Values estimated by a neural network for known or invented materials (not simulated directly)

When Ti3NiZn2 in P-3m1 is calculated with ML-r²SCAN+rVV10, the mass density is 6.36 g cm⁻³.